Output of a DFT surrogate for real and hypothetical materials.

With ML-r²SCAN, we obtain for the (10-10) face of palladium platinum bismuth antimonide Pd4PtBi3Sb [No. 194] a γ_surf of 0.7 J/m2.